Estimates from a network trained on simulations for possibly hypothetical materials (not simulated directly):

[ML-r2SCAN+rVV10 with HSE06 band edges] tetragonal HfO2 (100) on a CaI2 (0001) substrate: band offset VBM(HfO2) − VBM(CaI2) = 0.08 eV
[ML-r2SCAN+rVV10 with HSE06 band edges] P21/c ZrO2(110) on P-3m1 Ho2O2Se(0001) (remark: 4f levels left out): band offset VBM(ZrO2) − VBM(Ho2O2Se) = -2.33 eV
[ML-r2SCAN+rVV10 with HSE06 band edges] NaCl (110) on a LaSF (001) substrate: band offset VBM(NaCl) − VBM(LaSF) = -1.79 eV
[ML-r2SCAN+rVV10 with HSE06 band edges] P-3m1 ZrS2(0001) on P-3m1 ZrSe2(0001), fit 2: band offset VBM(ZrS2) − VBM(ZrSe2) = -0.92 eV
[ML-r2SCAN+rVV10 with HSE06 band edges] Cu2CdGeSe4 (103) on an AgCuS (001) substrate: band offset VBM(Cu2CdGeSe4) − VBM(AgCuS) = -0.18 eV
[ML-r2SCAN+rVV10 with HSE06 band edges] Ba2NF (01-12) on a CeO2 (110) substrate, fit 2: band offset VBM(Ba2NF) − VBM(CeO2) = 2.17 eV
[ML-r2SCAN+rVV10 with HSE06 band edges] R-3m YOF(01-12) on Pbca HfO2(001): band offset VBM(YOF) − VBM(HfO2) = 0.13 eV
[ML-r2SCAN+rVV10 with HSE06 band edges] CaO (100) on a LiC (011) substrate: band offset VBM(CaO) − VBM(LiC) = 0.60 eV
[ML-r2SCAN+rVV10 with HSE06 band edges] Pa-3 RuSe2(100) on F-43m AlSb(100), fit 2: band offset VBM(RuSe2) − VBM(AlSb) = -0.69 eV
[ML-r2SCAN+rVV10 with HSE06 band edges] LuN (100) on a CuGaS2 (110) substrate, fit 2: band offset VBM(LuN) − VBM(CuGaS2) = 0.29 eV
[ML-r2SCAN+rVV10 with HSE06 band edges] P-3m1 Nd2O2Se(0001) on I41/amd HfSiO4(100) (remark: 4f levels left out): band offset VBM(Nd2O2Se) − VBM(HfSiO4) = 2.93 eV
[ML-r2SCAN+rVV10 with HSE06 band edges] KF (100) on a BAs (110) substrate, fit 2: band offset VBM(KF) − VBM(BAs) = -2.22 eV
[ML-r2SCAN+rVV10 with HSE06 band edges] InSb (111)A on a ScNiSb (110) substrate: band offset VBM(InSb) − VBM(ScNiSb) = -0.32 eV
[ML-r2SCAN+rVV10 with HSE06 band edges] InOF (101) on a Bi2Al4O9 (001) substrate: band offset VBM(InOF) − VBM(Bi2Al4O9) = -1.34 eV
[ML-r2SCAN+rVV10 with HSE06 band edges] In2Ge2O7 (110) on a ThCu2P2 (0001) substrate: band offset VBM(In2Ge2O7) − VBM(ThCu2P2) = -3.40 eV
[ML-r2SCAN+rVV10 with HSE06 band edges] ZnAl2Te4 (100) on an AlInP2 (100) [zincblende (110)] substrate, fit 3: band offset VBM(ZnAl2Te4) − VBM(AlInP2) = -0.02 eV
[ML-r2SCAN+rVV10 with HSE06 band edges] F-43m ZnTe(111)B on Fm-3m HfO2(111): band offset VBM(ZnTe) − VBM(HfO2) = 3.20 eV
[ML-r2SCAN+rVV10 with HSE06 band edges] hexagonal CdSe (0001)A on a hexagonal MoTe2 (0001) substrate: band offset VBM(CdSe) − VBM(MoTe2) = -0.24 eV
[ML-r2SCAN+rVV10 with HSE06 band edges] NiBr2 (0001) on a La2Hf2O7 (110) substrate: band offset VBM(NiBr2) − VBM(La2Hf2O7) = -0.64 eV
[ML-r2SCAN+rVV10 with HSE06 band edges] As2O5 (101) on a Rb2PtS2 (001) substrate: band offset VBM(As2O5) − VBM(Rb2PtS2) = -2.93 eV
[ML-r2SCAN+rVV10 with HSE06 band edges] Ca2SiO4 (100) on an Al4C3 (0001) substrate: band offset VBM(Ca2SiO4) − VBM(Al4C3) = -2.85 eV
[ML-r2SCAN+rVV10 with HSE06 band edges] SiGe (110) on a Cu2ZnGeTe4 (001) substrate: band offset VBM(SiGe) − VBM(Cu2ZnGeTe4) = 0.05 eV
[ML-r2SCAN+rVV10 with HSE06 band edges] Ga4GeO8 (20-1) on a tetragonal ZrO2 (100) substrate: band offset VBM(Ga4GeO8) − VBM(ZrO2) = -2.29 eV
[ML-r2SCAN+rVV10 with HSE06 band edges] R-3m RbDyS2(10-14) on F-43m SiC(100), fit 2 (remark: 4f levels left out): band offset VBM(RbDyS2) − VBM(SiC) = -0.98 eV